Sm0.97Y0.03H3 is described by an ML-estimated direct gap of 1.15 eV.

Nd2CrIrO6 (P21/c) is described by an ML-estimated direct gap of 1.14 eV.